In place of calculations or measurements, all entries below give a machine-learned model's estimate of what the named method would yield. Some random noise has been added.

Our estimated DFT-HSE06 estimate of the binding energy (positive if they attract) (between neutral defects) for the (S_i–Te_As) defect complex in B3 aluminium arsenide is about 1.5 eV.
Note on O-site Te adjacent to interstitial Hf in tetragonal SrTiO<sub>3</sub>: binding energy (positive means attraction) for neutral pair from neutral constituents with estimated DFT-HSE06 is 0.56 eV.
For a system consisting of the C_i–Ru_i center in zinc telluride, the estimated DFT-HSE06 pair binding energy (neutral pair from neutral constituents, > 0 is attractive) is 3.83 eV.
In estimated DFT-HSE06, the Eb (neutral defects, positive means attraction) associated with boron incorporated on the tin sublattice adjacent to tantalum incorporated on the tin sublattice in tetragonal tin(II) oxide is about 0.2 eV.
Estimated E_bind for neutral defects (positive if bound) for a Sc_i-v_O pair in zircon-type ZrSiO4 (estimated DFT-HSE06): 2.06 eV.
With estimated DFT-HSE06, the pair binding energy (neutral pair from neutral constituents, isolated defects minus complex) for a pair made of a Cd atom occupying a Hf lattice site and a Br atom occupying an O lattice site in ferroelectric orthorhombic HfO2 is 5.5 eV.
The table lists the estimated DFT-HSE06 E_bind for neutral pair from neutral constituents (positive means attraction) for a defect pair of a hafnium-for-tin substitution and interstitial oxygen (Hf_Sn–O_i) in rutile tin dioxide (P4_2/mnm) as 0.7 eV.
The estimated DFT-HSE06 pairing energy for neutral pair from neutral constituents (positive = bound) for zinc incorporated on the titanium sublattice neighboring arsenic incorporated on the oxygen sublattice in anatase (titanium dioxide) is 2.3 eV.
The estimated DFT-HSE06 functional places the pair binding energy (neutral defects, positive = bound) for the F<sub>S</sub>-F<sub>S</sub> complex in molybdenite (MoS<sub>2</sub>) (P6<sub>3</sub>/mmc, no. 194) at about 0.01 eV.
In estimated DFT-HSE06, the binding energy (neutral pair from neutral constituents, > 0 is attractive) associated with the fluorine–selenium complex (Fᵢ–Se_As) in gallium monoarsenide is 1.66 eV.
If estimated DFT-HSE06 is used for the Bi_{Sb}–Mn_{Ga} center in zinc-blende GaSb (F-43m, #216), the resulting binding energy Eb (neutral defects, isolated defects minus complex) is 0.2 eV.
The estimated DFT-HSE06 number for the pair binding energy (positive if bound) for neutral pair from neutral constituents of interstitial Nb next to interstitial O in hexagonal La2O3 (P-3m1) is 4.22 eV.
Modelling a vacancy of N next to Ge on N's site in Si2N2O (Cmc21) with estimated DFT-HSE06, one finds that the pair binding energy for neutral pair from neutral constituents (energy released on pairing) is 2.2 eV.
